Surrogate-model predictions

surrogate r2SCAN+rVV10 predicts that an Al3Sc (111)/LaInO3 (001) stack (remark: this method failed a lab check: a work of adhesion's change between two substrates) has a reversible work per unit area to separate the interface into two free surfaces of 2.16 J/m^2.
surrogate r2SCAN+rVV10 gives bcc Li (111) on top of fcc Th (100) a work per unit area to separate the interface into two free surfaces of 1.23 J/m^2.